Estimated by a model fitted to DFT

P2₁/m Pt₆Si₅(001) covered by P6₃/mmc Lu(101̄1) | surrogate r2SCAN+rVV10 | interfacial work of separation 4.46 J m⁻²
Cmcm NiB(010) covered by Immm Ti₃B₄(001) | surrogate r2SCAN+rVV10 | interfacial work of separation 3.41 J m⁻²
Fm3̄m PtSn₂(111) covered by I4/m Zr₅Te₄(100) | surrogate r2SCAN+rVV10 | interfacial work of separation 0.62 J m⁻²
Im3̄m W(110) covered by Pnma PtGe(011) | surrogate r2SCAN+rVV10 | interfacial work of separation 3.51 J m⁻²
P2₁/c As₂Se₃(010) covered by F4̄3m CuI(110) | surrogate r2SCAN+rVV10 | interfacial work of separation 0.33 J m⁻²
C2/m Ga₂O₃(100) covered by Pm3̄m NiAl(110) | surrogate r2SCAN+rVV10 (remark: this method failed a lab check: work of separation) | interfacial work of separation 1.06 J m⁻²
Pna2₁ MgGeN₂(010) covered by F4̄3m GaP(110) | surrogate r2SCAN+rVV10 | interfacial work of separation 1.45 J m⁻²
P4₂/mnm CoGa₃(001) covered by Im3̄m W(100) | surrogate r2SCAN+rVV10 | interfacial work of separation 4.59 J m⁻²
Pmmn Cu3Sn(001) on P-6m2 WC(10-10) | surrogate r2SCAN+rVV10 | interfacial work of separation 2.43 J m⁻²
P63/mcm Zr5Al3C(10-11) on P4/mmm FePt(001) | surrogate r2SCAN+rVV10 | interfacial work of separation 4.19 J m⁻²
Fm3̄m KH(110) covered by I4₁/amd TiO₂(112) | surrogate r2SCAN+rVV10 | interfacial work of separation 0.46 J m⁻²
P6₂22 NbGe₂(0001) covered by I4/mmm MoSi₂(101) | surrogate r2SCAN+rVV10 | interfacial work of separation 3.09 J m⁻²
Pnma NaMgF3(001) on R3c LiTaO3(11-20) | surrogate r2SCAN+rVV10 | interfacial work of separation 2.16 J m⁻²
Pm3̄m YMg(110) covered by Pnma IrGe(001) | surrogate r2SCAN+rVV10 | interfacial work of separation 3.31 J m⁻²
F4̄3m BP(110) covered by P6/mmm ZrB₂(101̄1) | surrogate r2SCAN+rVV10 (remark: this method failed a lab check: work of separation) | interfacial work of separation 2.69 J m⁻²
F4̄3m GaAs(110) covered by Cc Cu₂GeSe₃(010) | surrogate r2SCAN+rVV10 | interfacial work of separation 1.42 J m⁻²
Pnma MoO₃(100) covered by P3̄m1 SnS₂(0001) | surrogate r2SCAN+rVV10 | interfacial work of separation 0.15 J m⁻²
P6/mmm YGa2(0001) on P21/m HfS3(001) | surrogate r2SCAN+rVV10 (remark: this method failed a lab check: work of separation) | interfacial work of separation 2.75 J m⁻²
P4₂/mnm MnF₂(110) covered by Fm3̄m TbTe(100) | surrogate r2SCAN+rVV10 (remark: this method failed a lab check: work of separation) | interfacial work of separation 1.26 J m⁻²
P4/nmm BaHBr(001) covered by P4̄m2 HgCdTe₂(112) [zincblende (110)] | surrogate r2SCAN+rVV10 | interfacial work of separation 0.2 J m⁻²
P6₃/mmc Re(101̄1) covered by Pnma PtSi(100) | surrogate r2SCAN+rVV10 | interfacial work of separation 4.14 J m⁻²
P2₁/c LaTaO₄(100) covered by Cmcm Hf₃AlN(010) | surrogate r2SCAN+rVV10 (remark: this method failed a lab check: work of separation) | interfacial work of separation 1.68 J m⁻²
P3̄m1 CaMg₂Sb₂(101̄1) covered by Fm3̄m TiN(100) | surrogate r2SCAN+rVV10 (remark: this method failed a lab check: work of separation) | interfacial work of separation 0.69 J m⁻²
I4̄2d CdGeAs₂(100) covered by Fm3̄m YSe(100) | surrogate r2SCAN+rVV10 (remark: this method failed a lab check: work of separation) | interfacial work of separation 1.25 J m⁻²
Fm3̄m SrO(100) covered by Pnma FeB(210) | surrogate r2SCAN+rVV10 (remark: this method failed a lab check: work of separation) | interfacial work of separation 0.9 J m⁻²
Fd3̄m Ge(111) covered by P6₃/mmc Re(101̄0) | surrogate r2SCAN+rVV10 (remark: this method failed a lab check: work of separation) | interfacial work of separation 3.12 J m⁻²
Ta₂B(101) with a La(001) overlayer | surrogate r2SCAN+rVV10 (remark: this method has passed no lab check, and failed one on pairs that react) | interfacial work of separation 3.13 J m⁻²
B-terminated AlB₂(0001) with a Zn(0001) overlayer | surrogate r2SCAN+rVV10 (remark: this method has passed no lab check, and failed one on pairs that react) | interfacial work of separation 1.52 J m⁻²
P6̄m2 GaSe(0001) covered by I4₁/amd YSi₂(103) | surrogate r2SCAN+rVV10 (remark: this method failed a lab check: work of separation) | interfacial work of separation 0.37 J m⁻²
Pnnm RuSb₂(110) covered by P6₃/mmc NiSb(101̄1) | surrogate r2SCAN+rVV10 (remark: this method failed a lab check: work of separation) | interfacial work of separation 1.8 J m⁻²
Cd(0001) on Ti-ended Ti2AlC(0001) (211 MAX structure) | surrogate r2SCAN+rVV10 (remark: this method has passed no lab check, and failed one on pairs that react) | interfacial work of separation 3.11 J m⁻²
P3̄m1 SrMg₂Bi₂(0001) covered by P6₃/mmc Ti₂AlC(0001) | surrogate r2SCAN+rVV10 (remark: this method failed a lab check: work of separation) | interfacial work of separation 2.2 J m⁻²